ML-r2SCAN predicts that a-HfO<sub>2</sub> with an IrPb<sub>3</sub> overlayer (remark: a learned potential made the glass) has a unrelaxed work of separation of 0.22 J/m².